ML-r2SCAN gives CoSnSb in F-43m, No. 216 a shear-wave speed cs of 2.21 km s⁻¹.
ML-r2SCAN predicts that SrScPt2Al2 in P-3m1 has a shear-wave speed cs of 1.94 km s⁻¹.
ML-r²SCAN+U gives LiZr2RhF11 in C2/m, No. 12 a shear-wave speed cs of 2.66 km s⁻¹.
ML-r2SCAN predicts that CuIrO3 in Pmmm, No. 47 has a shear-wave speed cs of 2.58 km s⁻¹.
ML-r²SCAN+rVV10 predicts that Ca3Pd2Bi4 in R-3, No. 148 has a shear-wave speed cs of 1.43 km s⁻¹.
ML-r2SCAN predicts that Ga5As2PSe3 in Pmm2, No. 25 has a shear-wave speed cs of 2.61 km s⁻¹.
ML-r2SCAN predicts that Co2CeTe3 in Pm, No. 6 has a shear-wave speed cs of 1.91 km s⁻¹.
ML-r2SCAN predicts that Y3Rh2Ge3 in Cmcm, No. 63 has a shear-wave speed cs of 2.86 km s⁻¹.
ML-r²SCAN+U gives Sr2Ni(AsO4)2 in P21/c a shear-wave speed cs of 2.69 km s⁻¹.
ML-r2SCAN gives La4Ca11S22 in R3m, No. 160 a shear-wave speed cs of 2.94 km s⁻¹.
ML-r²SCAN+rVV10 gives BaAu2Ag4 in P4/nbm, No. 125 a shear-wave speed cs of 1.41 km s⁻¹.
ML-r2SCAN predicts that Sc6PtAl3 in P2_1/m, No. 11 has a shear-wave speed cs of 2.98 km s⁻¹.
ML-r2SCAN gives tantalum monoboride in Cmcm, No. 63 a shear-wave speed cs of 4.04 km s⁻¹.
ML-r2SCAN gives PdPtAg6 in P4/mmm, No. 123 a shear-wave speed cs of 1.75 km s⁻¹.
ML-r2SCAN gives V6MnRu5 in Immm a shear-wave speed cs of 3.36 km s⁻¹.
ML-r2SCAN gives Y2Ir6Ge in P4_2/mnm, No. 136 a shear-wave speed cs of 2.38 km s⁻¹.
ML-r2SCAN predicts that MnAu6Zn in C2/m, No. 12 has a shear-wave speed cs of 1.23 km s⁻¹.
ML-r2SCAN gives Sc5Ag4Au in P4/mmm a shear-wave speed cs of 2.24 km s⁻¹.
ML-r²SCAN+rVV10 predicts that ordered Cs0.5K0.5CaSb in P2_1/c, No. 14 has a shear-wave speed cs of 1.68 km s⁻¹.
ML-r2SCAN predicts that Sr7Ni2In3 in Cmmm, No. 65 has a shear-wave speed cs of 1.76 km s⁻¹.
ML-r2SCAN predicts that Y2NF3 in Pm, No. 6 has a shear-wave speed cs of 3.27 km s⁻¹.
ML-r²SCAN+rVV10 gives CaZnSe2 in P-4m2 a shear-wave speed cs of 1.55 km s⁻¹.
ML-r2SCAN gives Ba2Cu2Ge3 in C2/m, No. 12 a shear-wave speed cs of 1.98 km s⁻¹.
ML-r²SCAN+rVV10 predicts that C13H9MnNO5 in Imma, No. 74 has a shear-wave speed cs of 2.46 km s⁻¹.